Estimated by a model fitted to DFT

At the surrogate HSE06 level, a nearest-neighbor pair of W in place of one Hf atom and As in place of one Hf atom in HfO2 in Pca21 shows a pair binding energy at total charge +3 of 0.24 eV.